Estimates, from a fitted model

Columns: ML-estimated bandgap [eV]; ML-estimated melting point [K]
AgInTe2O6, 3.4, 1100
MoO1.6N0.4, 1.0, 1700
Ba₂Rb₂Br₃I₃, 5.3, 900
Fe₁.₂₈Si₁.₇₂O₄, 3.5, 1500
Li₀.₀₈₄Na₀.₆₁₆Ca₀.₃₄Nb₀.₆₆Ti₀.₃O₃, 3.4, 1600
MgCaGeS₄, 3.1, 1300
ZnMo₀.₂W₀.₈S₄, 2.2, 1100
Mg₀.₃₄Ni₀.₆₆O, 3.8, 2300
In1.65Cu0.8Se2.2, 1.2, 1100
PbNiAl₂O₆, 2.4, 1600
Ni₃Sc₆Ge₂Te₂Se₂, 0.35, 1700
BaNiSe₂O₆ (P2₁/c), 3.7, 1200
InLi₃P₂, 1.8, 1300
Na₂Mo₀.₅W₀.₅O₄, 4.5, 1100
Yb₃O₃Cl₂, 3.4, 1800
PIO, 2.9, 510